Estimates for ideal, clean interfaces

At the ML-estimated r2SCAN+rVV10 level, Im-3m Na(100) on C2/c SrGa4O7(110) (remark: this method failed a lab check: work of separation) shows a work of separation of 1.36 J/m². At the ML-estimated r2SCAN+rVV10 level, Nb(110) on TaB(111) (CrB structure) (remark: this method has passed no lab check, and failed one on pairs that react) shows a work of separation of 4.76 J/m².